Estimated by a model fitted to DFT

α-Al₂O₃, carbon-on-aluminum substitution adjacent to a barium-on-aluminum substitution; ML-hybrid DFT (HSE06) (remark: shallow levels aren't counted); transition level ε(-/2-) measured from the VBM: 5.46 eV
CuAu-I ordered InGaAs2 in P-4m2, Be on Ga's site next to Cu on In's site, an ordered alloy; estimated hybrid DFT (HSE06) (remark: shallow levels aren't counted); transition level ε(0/-) measured from the VBM: 0.11 eV
rutile SnO2 in P42/mnm, Ca on Sn's site next to Si on Sn's site; ML-hybrid DFT (HSE06) (remark: shallow levels aren't counted); transition level ε(2+/+) measured from the VBM: 0.03 eV
4H-SiC in P6₃mc, nitrogen at an interstitial site adjacent to a palladium-on-silicon substitution; ML-estimated hybrid DFT (HSE06) (remark: shallow levels aren't counted); transition level ε(-/2-) measured from the VBM: 2.57 eV
monoclinic HfO2 in P21/c, F on O's site next to Mo on Hf's site; ML-predicted hybrid DFT (HSE06) (remark: shallow levels aren't counted); transition level ε(+/0) measured from the VBM: 4.18 eV
HfSiO4 in I41/amd, Se on O's site next to interstitial Cl; ML-estimated hybrid DFT (HSE06) (remark: shallow levels aren't counted); transition level ε(3+/2+) measured from the VBM: 1.16 eV
wurtzite GaN, gallium-on-nitrogen antisite adjacent to a cadmium-on-gallium substitution; estimated hybrid DFT (HSE06) (remark: shallow levels aren't counted); transition level ε(-/2-) measured from the VBM: 3.1 eV
diamond cubic Si in Fd-3m, interstitial F next to interstitial Na; ML-hybrid DFT (HSE06) (remark: shallow levels aren't counted); transition level ε(2+/0) measured from the VBM: 0.32 eV
2H-AlN, cobalt at an interstitial site adjacent to a lanthanum-on-aluminum substitution; surrogate hybrid DFT (HSE06) (remark: shallow levels aren't counted); transition level ε(0/-) measured from the VBM: 5.08 eV
alpha-quartz SiO₂ in P3₂21, fluorine-on-oxygen substitution adjacent to a bromine-on-oxygen substitution; ML-hybrid DFT (HSE06) (remark: shallow levels aren't counted); transition level ε(2+/0) measured from the VBM: 3.68 eV
HfZrO4 in Pc, Cu on Hf's site next to La on Hf's site, an ordered alloy; estimated hybrid DFT (HSE06) (remark: shallow levels aren't counted); transition level ε(2-/3-) measured from the VBM: 2.15 eV
zincite (ZnO), tin-on-zinc substitution adjacent to a germanium-on-zinc substitution; surrogate hybrid DFT (HSE06) (remark: shallow levels aren't counted); transition level ε(+/0) measured from the VBM: 2.53 eV